Estimated by a model fitted to DFT

| compound | functional | remark | result |
|---|---|---|---|
| Fm-3m Pd(100) on I-42d CuInSe2(103) | ML-estimated r2SCAN+rVV10 | this method failed a lab check: work of separation | ideal work of separation (W_sep) 2.4 J/m² |
| Cd(0001) on ZrSi(111) (FeB structure) | ML-estimated r2SCAN+rVV10 | this method has passed no lab check, and failed one on pairs that react | separation work 1.59 J/m² |
| R-3m Bi(01-12) on P63/mmc InSe(0001) | ML-estimated r2SCAN+rVV10 | this method failed a lab check: work of separation | ideal work of separation (W_sep) 0.24 J/m² |
| rutile-type GeO2(110) covered by Ce(001) | ML-estimated r2SCAN+rVV10 | this method failed a lab check: a work of adhesion's change between two substrates | separation work 2.82 J/m² |
| hexagonal Si3N4(0001) with a rhombohedral GeSb2Te4(0001) overlayer | ML-estimated r2SCAN+rVV10 | - | ideal work of separation (W_sep) 0.97 J/m² |
| CuZn(110) on Sc-ended ScB2(11−21) (aluminium diboride structure) | ML-estimated r2SCAN+rVV10 | this method has passed no lab check, and failed one on pairs that react | separation work 2.09 J/m² |
| tetragonal CuInS2(101) with an orthorhombic Ti3B4(001) overlayer | ML-estimated r2SCAN+rVV10 | this method failed a lab check: work of separation | ideal work of separation (W_sep) 2.1 J/m² |
| cubic Nb3Ge(111) with an orthorhombic TiSi(001) overlayer | ML-estimated r2SCAN+rVV10 | - | ideal work of separation (W_sep) 3.78 J/m² |
| tetragonal PbTiO3(100) with a cubic GaN(100) overlayer | ML-estimated r2SCAN+rVV10 | - | ideal work of separation (W_sep) 1.95 J/m² |
| P63/mmc Mo2GaC(10-10) on P63/mmc Ru2B3(10-10) | ML-estimated r2SCAN+rVV10 | - | ideal work of separation (W_sep) 3.02 J/m² |
| hexagonal CdS(10-10) with a rock-salt ThP(100) overlayer | ML-estimated r2SCAN+rVV10 | this method failed a lab check: work of separation | ideal work of separation (W_sep) 0.9 J/m² |
| tetragonal SrGa4(101) with a hexagonal Zn(0001) overlayer | ML-estimated r2SCAN+rVV10 | - | ideal work of separation (W_sep) 1.25 J/m² |
| I4/mcm TiSb2(101) on Fm-3m Pt(110) | ML-estimated r2SCAN+rVV10 | - | ideal work of separation (W_sep) 3.74 J/m² |
| Fm-3m Au(111) on Cmce CoGe2(201) | ML-estimated r2SCAN+rVV10 | - | ideal work of separation (W_sep) 2.02 J/m² |
| P4/mbm V3B2(110) on P21/m ZrTe3(001) | ML-estimated r2SCAN+rVV10 | - | ideal work of separation (W_sep) 2.63 J/m² |
| P6/mmm YCo5(10-10) on R-3 CaPdF6(01-12) | ML-estimated r2SCAN+rVV10 | this method failed a lab check: work of separation | ideal work of separation (W_sep) 5.3 J/m² |
| wolframite InNbO4(010) with a tetragonal ZrS(001) overlayer | ML-estimated r2SCAN+rVV10 | this method failed a lab check: work of separation | ideal work of separation (W_sep) 1.39 J/m² |
| P63/mmc Zr(10-10) on Fm-3m LaH2(111) | ML-estimated r2SCAN+rVV10 | - | ideal work of separation (W_sep) 2.04 J/m² |
| hexagonal Na3P(0001) with a hexagonal Ti5Si3(0001) overlayer | ML-estimated r2SCAN+rVV10 | this method failed a lab check: work of separation | ideal work of separation (W_sep) 1.34 J/m² |
| rhombohedral NaTmS2(0001) with a hexagonal AuSn(0001) overlayer | ML-estimated r2SCAN+rVV10 | this method failed a lab check: work of separation | ideal work of separation (W_sep) 0.94 J/m² |
| MgWO4(010) covered by Ta(110) | ML-estimated r2SCAN+rVV10 | this method failed a lab check: a work of adhesion's change between two substrates | separation work 1.69 J/m² |
| cubic CdTe(111)A with a cubic YMg(111) overlayer | ML-estimated r2SCAN+rVV10 | this method failed a lab check: work of separation | ideal work of separation (W_sep) 1.93 J/m² |
| orthorhombic NbB(010) with a cubic TbHg(110) overlayer | ML-estimated r2SCAN+rVV10 | - | ideal work of separation (W_sep) 3.23 J/m² |
| cubic Mg2Ge(111) with a cubic GaSb(111)A overlayer | ML-estimated r2SCAN+rVV10 | - | ideal work of separation (W_sep) 0.99 J/m² |